Surrogate-model predictions

Task: estimate the ML-estimated HSE result for the Si-Cr pair (Si_Ga–Cr_i) in beta-gallium sesquioxide (C2/m).
Answer: pairing energy (neutral pair from neutral constituents, > 0 is attractive) 0.04 eV

Q: What does ML-estimated HSE give for the Te-vacancy pair (Te_O–V_O) in alpha-quartz silicon(IV) oxide (P3_221)?
A: The pairing energy (Fermi level in the middle of the gap, > 0 is attractive) is 1.15 eV.

Q: What does ML-predicted HSE give for the O-O pair (O_Se–O_Se) in 2H-tungsten(IV) selenide?
A: The pairing energy (O_Se^0 + O_Se^0 -> (O_Se–O_Se)^0, > 0 is attractive) is 0.16 eV.

Task: estimate the ML-estimated HSE result for the Be-Cl pair (Be_i–Cl_i) in zinc-blende gallium monoarsenide (F-43m).
Answer: pairing energy (Be_i^2+ + Cl_i^- -> (Be_i–Cl_i)^+, > 0 is attractive) 1.19 eV

Q: What does ML-HSE give for the Cl-Cr pair (Cl_N–Cr_i) in 2H-aluminium nitride?
A: The pairing energy (Cl_N^2+ + Cr_i^0 -> (Cl_N–Cr_i)^2+, > 0 is attractive) is 0.48 eV.

Task: estimate the ML-HSE result for the Ga-In pair (Ga_P–In_i) in zinc-blende indium monophosphide (F-43m).
Answer: pairing energy (Ga_P^0 + In_i^3+ -> (Ga_P–In_i)^3+, > 0 is attractive) 0.97 eV

Q: What does surrogate HSE give for Hf on C's site next to Mg on Si's site in 4H-SiC (P63mc)?
A: The pairing energy (neutral pair from neutral constituents, > 0 is attractive) is 3.17 eV.

Task: estimate the ML-predicted HSE result for Lu on Hf's site next to Mg on Hf's site in monoclinic HfO2 (P21/c).
Answer: pairing energy (Fermi level in the middle of the gap, > 0 is attractive) -0.33 eV

Task: estimate the surrogate HSE result for the Hf-Y pair (Hf_B–Y_B) in h-boron nitride (P6_3/mmc).
Answer: pairing energy (Hf_B^+ + Y_B^+ -> (Hf_B–Y_B)^2+, > 0 is attractive) 0.25 eV

Task: estimate the surrogate HSE result for the P-C pair (P_La–C_i) in A-type lanthanum sesquioxide.
Answer: pairing energy (neutral pair from neutral constituents, > 0 is attractive) 3.08 eV

Task: estimate the ML-HSE result for Mn on Ga's site next to Sn on In's site in InGaZnO4 (P2/m) (an ordered alloy).
Answer: pairing energy (Mn_Ga^2+ + Sn_In^+ -> (Mn_Ga–Sn_In)^3+, > 0 is attractive) -0.57 eV

Task: estimate the ML-predicted HSE result for the Hf-I pair (Hf_Al–I_O) in θ-aluminum(III) oxide (C2/m).
Answer: pairing energy (Hf_Al^+ + I_O^2+ -> (Hf_Al–I_O)^3+, > 0 is attractive) -0.82 eV

Q: What does estimated HSE give for Li on Mo's site next to interstitial vanadium (V, which isn't a vacancy) in 2H-MoS2 (P63/mmc)?
A: The pairing energy (Li_Mo^2- + vanadium_i^+ -> (Li_Mo–vanadium_i)^-, > 0 is attractive) is 2.95 eV.

Q: What does ML-predicted HSE give for the Cr-F pair (Cr_i–F_i) in bixbyite diindium trioxide?
A: The pairing energy (neutral pair from neutral constituents, > 0 is attractive) is 2.26 eV.

Q: What does ML-HSE give for the F-Sb pair (F_O–Sb_Ti) in anatase titanium(IV) oxide (I4_1/amd)?
A: The pairing energy (neutral pair from neutral constituents, > 0 is attractive) is -0.09 eV.

Q: What does ML-estimated HSE give for a pair made of a Ni-for-Zn substitution and a K-for-Zn substitution in wurtzite zinc oxide?
A: The pairing energy (K_Zn^- + Ni_Zn^0 -> (K_Zn–Ni_Zn)^-, > 0 is attractive) is 0.2 eV.